Machine-learning estimates, not calculations

formula, system, method, binding energy (positive if they attract) (Na_La(0) + Zn_La(-1) → Na_La–Zn_La(-1)) [eV]
A-type La2O3, substitutional Zn on the La site immediately neighbouring Na at a site normally held by La, ML-predicted HSE06, 0.69